Neural-network predictions

We ran ML-r2SCAN meta-GGA on crystalline Hf3YC4 on an a-HfO2 substrate (remark: a learned potential made the glass) and found that its unrelaxed work of separation is 3.58 J/m².

When largely disordered CuTa on an a-HfO2 substrate is calculated with ML-r2SCAN meta-GGA (remark: a learned potential made the glass), the unrelaxed work of separation is 3.24 J/m².

We ran ML-r2SCAN meta-GGA on crystalline W3TaC4 on an a-Al2O3 substrate, with 7 O/nm² at the interface (remark: a learned potential made the glass) and found that its unrelaxed work of separation is 1.69 J/m².

We ran ML-r2SCAN meta-GGA on largely disordered AgPb on an a-Al2O3 substrate (remark: a learned potential made the glass) and found that its unrelaxed work of separation is 0.35 J/m².

We ran ML-r2SCAN meta-GGA on GaCu on amorphous SiO2 (remark: a learned potential made the glass) and found that its unrelaxed work of separation is 0.10 J/m².

When crystalline NiRuN2 on amorphous HfO2 is calculated with ML-r2SCAN meta-GGA (remark: a learned potential made the glass), the unrelaxed work of separation is 1.74 J/m².

When crystalline IrRh on amorphous Al2O3 is calculated with ML-r2SCAN meta-GGA (remark: a learned potential made the glass), the unrelaxed work of separation is 1.21 J/m².

When Co3Mo on amorphous HfSiO4 is calculated with ML-r2SCAN meta-GGA (remark: a learned potential made the glass), the unrelaxed work of separation is 1.31 J/m².

We ran ML-r2SCAN meta-GGA on FeSb on an a-HfSiO4 substrate, with 2 O/nm² at the interface (remark: a learned potential made the glass) and found that its unrelaxed work of separation is 0.62 J/m².

When crystalline NiMo on an a-Al2O3 substrate, with 7 O/nm² at the interface is calculated with ML-r2SCAN meta-GGA (remark: a learned potential made the glass), the unrelaxed work of separation is 1.84 J/m².

We ran ML-r2SCAN meta-GGA on Cr3Pt on amorphous ZrO2 (remark: a learned potential made the glass) and found that its unrelaxed work of separation is 2.87 J/m².

We ran ML-r2SCAN meta-GGA on crystalline HfMoC2 on amorphous HfO2 (remark: a learned potential made the glass) and found that its unrelaxed work of separation is 1.99 J/m².

When TiZn on an a-HfO2 substrate, with 2 O/nm² at the interface is calculated with ML-r2SCAN meta-GGA (remark: a learned potential made the glass), the unrelaxed work of separation is 3.36 J/m².

When ScY on an a-Al2O3 substrate, with 4.5 O/nm² at the interface is calculated with ML-r2SCAN meta-GGA (remark: a learned potential made the glass), the unrelaxed work of separation is 3.65 J/m².

When Hf3Al on an a-Al2O3 substrate is calculated with ML-r2SCAN meta-GGA (remark: a learned potential made the glass), the unrelaxed work of separation is 3.04 J/m².

When InPt on an a-ZrO2 substrate is calculated with ML-r2SCAN meta-GGA (remark: a learned potential made the glass), the unrelaxed work of separation is 0.88 J/m².

We ran ML-r2SCAN meta-GGA on largely disordered Zr3Ca on an a-HfO2 substrate, with 4.5 O/nm² at the interface (remark: a learned potential made the glass) and found that its unrelaxed work of separation is 3.67 J/m².

We ran ML-r2SCAN meta-GGA on RhAl on an a-Al2O3 substrate (remark: a learned potential made the glass) and found that its unrelaxed work of separation is 1.65 J/m².

When AgTl on an a-HfSiO4 substrate is calculated with ML-r2SCAN meta-GGA (remark: a learned potential made the glass), the unrelaxed work of separation is 0.23 J/m².

When Mg3Sr on an a-Al2O3 substrate is calculated with ML-r2SCAN meta-GGA (remark: a learned potential made the glass), the unrelaxed work of separation is 1.88 J/m².

We ran ML-r2SCAN meta-GGA on Fe3Al on an a-ZrO2 substrate, with 2 O/nm² at the interface (remark: a learned potential made the glass) and found that its unrelaxed work of separation is 2.84 J/m².

We ran ML-r2SCAN meta-GGA on NbAu on an a-ZrO2 substrate, with 2 O/nm² at the interface (remark: a learned potential made the glass) and found that its unrelaxed work of separation is 2.92 J/m².

When Pt3Co on amorphous ZrO2 with 7 O/nm² between them is calculated with ML-r2SCAN meta-GGA (remark: a learned potential made the glass), the unrelaxed work of separation is 2.22 J/m².

We ran ML-r2SCAN meta-GGA on CuNb on amorphous ZrO2 (remark: a learned potential made the glass) and found that its unrelaxed work of separation is 2.00 J/m².